formula & space group & method & remark & minimum lattice thermal conductivity [W/(m K)] \\
\hline
Cu2SnSe2S & Cmc21 & ML-r2SCAN & probably metallic, and in good metals electrons carry most of the heat & 0.609 \\
LiCa$_{5}$Mg$_{8}$In$_{4}$ & Cmmm & ML-r2SCAN & probably metallic, and in good metals electrons carry most of the heat & 0.622 \\
NbGa$_{2}$Al & I$\bar{4}$m2 & ML-r2SCAN & probably metallic, and in good metals electrons carry most of the heat & 1.26 \\
Zr$_{4}$Sc$_{2}$Rh$_{3}$ & P$\bar{4}$m2 & ML-r2SCAN & probably metallic, and in good metals electrons carry most of the heat & 0.719 \\
SbGeTe$_{3}$ & C2/m & ML-r2SCAN+rVV10 & probably metallic, and in good metals electrons carry most of the heat & 0.334 \\
Hf$_{15}$PtGe$_{16}$ & Cm & ML-r2SCAN & probably metallic, and in good metals electrons carry most of the heat & 0.718 \\
Fe$_{5}$V(AsO$_{4}$)$_{6}$ & P1 & ML-r2SCAN+U & - & 1.38 \\
CeTi$_{2}$S$_{6}$ & P$\bar{3}$m1 & ML-r2SCAN+rVV10 & - & 0.683 \\
C$_{14}$H$_{12}$N$_{2}$O$_{4}$SZn & P$\bar{1}$ & ML-r2SCAN+rVV10 & - & 0.95 \\
Y$_{2}$Rh$_{4}$NiB$_{4}$ & Fmmm & ML-r2SCAN & probably metallic, and in good metals electrons carry most of the heat & 1.34 \\
Ta$_{4}$In$_{3}$ & Cm & ML-r2SCAN & probably metallic, and in good metals electrons carry most of the heat & 0.616 \\
MoCo2Zn & P4/mmm & ML-r2SCAN & probably metallic, and in good metals electrons carry most of the heat & 1.21 \\
TiW5 & P6/mmm & ML-r2SCAN & probably metallic, and in good metals electrons carry most of the heat & 0.92 \\
Mg$_{2}$Nb$_{3}$As$_{3}$Se$_{12}$ & Cm & ML-r2SCAN & - & 0.487 \\
ZnGaAs2Ru2S2 & P4/mmm & ML-r2SCAN & probably metallic, and in good metals electrons carry most of the heat & 0.89 \\
LaNiCuSi$_{5}$ & Imm2 & ML-r2SCAN & probably metallic, and in good metals electrons carry most of the heat & 1.13 \\
C$_{7}$H$_{4}$O$_{2}$SMg & C2/c & ML-r2SCAN+rVV10 & - & 0.93 \\
Ca$_{2}$SnBi & P$\bar{6}$m2 & ML-r2SCAN & probably metallic, and in good metals electrons carry most of the heat & 0.417 \\
Ni$_{15}$PdSi$_{8}$O$_{32}$ & C2/m & ML-r2SCAN+U & - & 2.01 \\
ScIr$_{4}$Ga$_{3}$ & P4/mmm & ML-r2SCAN & probably metallic, and in good metals electrons carry most of the heat & 0.88 \\
CaTi(SO4)3 & Pbcm & ML-r2SCAN & - & 1.23 \\
Zn$_{2}$CrCo$_{3}$Pb$_{2}$O$_{15}$ & P$\bar{1}$ & ML-r2SCAN+U & - & 1.11 \\
Gd$_{3}$Fe$_{2}$Co$_{6}$O$_{14}$ & P3m1 & ML-r2SCAN+U & - & 1.27 \\
Ta5B3 & P2/m & ML-r2SCAN & probably metallic, and in good metals electrons carry most of the heat & 1.27 \\
Y3Mg3Cu2Ag & P-62m & ML-r2SCAN & probably metallic, and in good metals electrons carry most of the heat & 0.611 \\
Ti$_{4}$NbRu$_{3}$ & P4/mmm & ML-r2SCAN & probably metallic, and in good metals electrons carry most of the heat & 1.19 \\
CaRh$_{2}$Cu & R3m & ML-r2SCAN & probably metallic, and in good metals electrons carry most of the heat & 0.761 \\
SrTeIr$_{2}$Ga$_{4}$ & Pmmn & ML-r2SCAN & probably metallic, and in good metals electrons carry most of the heat & 0.556 \\
La$_{3}$Ru$_{2}$Zn$_{4}$ & C2/m & ML-r2SCAN & probably metallic, and in good metals electrons carry most of the heat & 0.486 \\
Ca$_{2}$BiPtTe$_{6}$ & P$\bar{3}$m1 & ML-r2SCAN & probably metallic, and in good metals electrons carry most of the heat & 0.300 \\
Sc$_{4}$AgAuN$_{2}$ & Amm2 & ML-r2SCAN & probably metallic, and in good metals electrons carry most of the heat & 1.02 \\
Ca$_{2}$GaO$_{3}$Br & P4/nmm & ML-r2SCAN+U+rVV10 & - & 1.03 \\